Estimated by a model fitted to DFT

1. theta-Al2O3, Ag_Al-I_O complex: surrogate HSE06 (remark: shallow levels aren't counted) position of the +3/+2 level above the VBM 0.22 eV
2. In0.5Ga0.5As, with In and Ga in alternate (001) planes (the real alloy is mostly random), potassium substituting for indium paired with silicon on the indium site: ML-estimated HSE06 (remark: shallow levels aren't counted) transition level above valence band (0/-1) 0.16 eV